Neither calculated nor measured, every value below is a machine-learned model's estimate of what the named method would find. Some random noise has been added.

Question: For the Se3MgV complex in germanium (remark: all defects neutral), what is the total cluster binding energy in ML-predicted HSE06? Answer: about 7.85 eV.
With exchange and correlation described by ML-predicted HSE06, the defect binding energy (pair and separate parts all uncharged, positive means bound) for the Cu interstitial adjacent to substitutional Y in Ge is 2.64 eV.
According to ML-predicted HSE06, the pair dissociation energy (energy needed to split the neutral pair into isolated neutral defects) for the nearest-neighbour pair of B on the Ge sublattice and Ni on the Ge sublattice in SiGe, ordered as zinc blende (the real alloy is random) equals about -0.12 eV.
The ML-predicted HSE06 interstitial detachment energy (cost of moving the added interstitial far from the cluster, all species neutral) for a vacancy with four Ge on neighbouring lattice sites in silicon after capturing one Li atom in an interstitial position is 1.7 eV.
The table lists the ML-predicted HSE06 neutral-pair binding energy for Se substituting for Si with substitutional Ni on the Ge site as its nearest neighbour in SiGe (F-43m) as 1.82 eV.
Entry for the C interstitial next to substitutional Sr on the Ge site in SiGe, ordered as zinc blende (the real alloy is random): ML-predicted HSE06 defect binding energy (pair and separate parts all uncharged, positive means bound) = 1.82 eV.
Estimated defect binding energy (pair and separate parts all uncharged, positive means bound) for the 1NN complex of the Sr_Si substitutional defect with a substitutional As atom in silicon (ML-predicted HSE06): 2.0 eV.
Turning to the vacancy-centred NS3V cluster in germanium, the ML-predicted HSE06 total association energy (energy released when the vacancy and all dopants come together, all species neutral) amounts to 8.6 eV.
Turning to an extra W atom between lattice sites added to the SV complex in Si, the ML-predicted HSE06 incremental binding energy (separate cluster and interstitial minus the combined complex, all neutral) amounts to 2.43 eV.
We report the ML-predicted HSE06 pairwise binding energy for vanadium on the Ge sublattice as a nearest neighbour of one Cu atom in an interstitial position in SiGe (F-43m) (remark: all defects neutral) as about 2.3 eV.
Based on ML-predicted HSE06, the defect-pair binding energy for a complex of the Mo_Ge substitutional defect and the Al_i defect at nearest-neighbour separation in Ge (remark: all defects neutral) is estimated at 2.04 eV.
